crystal  space group  case  method  result
Y2Al4Pd3Rh2  Cmmm  -  ML-r2SCAN  shear modulus μ 54 GPa
BaW6O12  R-3  (11-20) surface  ML-r2SCAN  IP 4.74 eV